Provenance: each value below was estimated by a machine-learned model emulating the named method, and none was calculated or measured. Some random noise has been added.

Density functional theory with ML-estimated DFT-r2SCAN puts the relaxed separation energy per unit area for a layer of Zn (0001) on a substrate of LaScO$_{3}$ (100) (orthorhombic perovskite structure) with chlorine at 0.86 monolayer coverage sandwiched between them (remark: not checked against measurements) at 0.2 J/m^2.
Using ML-estimated r²SCAN+rVV10, we find that the relaxed work of separation (impurity left on the energetically preferred surface) for the TiAl (101)/PtCoO$_{2}$ (01$\bar{1}$2) (delafossite structure) junction incorporating 4.3 atoms of sulfur per square nanometre (remark: this method has passed no lab check, and failed one on pairs that react) is 1.51 J/m^2.
Entry for the Li (110)/N-terminated Ta$_{2}$N ($\bar{1}$2$\bar{1}$1) (ε-Fe2N structure) stack with hydrogen at 7.8 atoms per nm² between the layers (remark: this method has passed no lab check, and failed one on pairs that react): ML-estimated r²SCAN+rVV10 work of separation (relaxed separated slabs minus the joined interface, per unit area, with the impurity on its preferred side) = 1.8 J/m^2.
The work of separation (relaxed separated slabs minus the joined interface, per unit area, with the impurity on its preferred side) that ML-estimated r²SCAN+rVV10 assigns to Ag (001)/Mo$_{2}$C (111) (ζ-Fe2N structure) with 13.3 hydrogen atoms per square nanometre between film and substrate (remark: this method has passed no lab check, and failed one on pairs that react) is 1.60 J/m^2.
The ML-estimated DFT-r2SCAN functional places the work of separation for the Pb (111)/B-terminated VB$_{2}$ (0001) (aluminium diboride structure) interface with oxygen impurities at 8.6e14 cm⁻² (remark: not checked against measurements) at about 0.45 J/m^2.
